Estimated by a model fitted to DFT

{"compound": "ZnTe", "space_group": "F-43m", "system": "F in interstitial configuration [+1], zinc-blende", "method": "estimated HSE06", "migration barrier [eV]": 1.16}
{"compound": "LaAlO3", "space_group": "R-3c", "system": "Sb_i [+5], rhombohedral", "method": "ML-estimated r2SCAN", "long-range migration barrier [eV]": 2.86}